Learned estimates of DFT results for real and hypothetical materials.

[ML-DFT (r2SCAN)] AlGe₃N₅ in R3̄: ωLO,max = 933 1/cm
[ML-r2SCAN+rVV10 and r2SCAN] RbSmSe₂ in R3̄m: ωLO,max = 198 1/cm
[ML-r2SCAN+rVV10 and r2SCAN] LaNaTeSe in P2₁/c: ωLO,max = 207 1/cm
[ML-r2SCAN and HSE06] ZnHfF₆ in Fm3̄m: ωLO,max = 647 1/cm